Ca3Ni (Pnma) by ML-r²SCAN -> plasma frequency 2.29 eV
Ir1 Pd2 Zr1 (Pmmn) by ML-r²SCAN -> plasma frequency 3.77 eV
Y3 Zn8 (Immm) by ML-r²SCAN -> plasma frequency 4.53 eV
Ag1 C2 V4 Zn1 (P-6m2) by ML-r²SCAN -> plasma frequency 2.69 eV